Surrogate-model predictions

compound, functional, work of separation [J/m²]
ε-Cu15Si4 (110)/hexagonal Ru (10-11), surrogate r2SCAN+rVV10, 4.62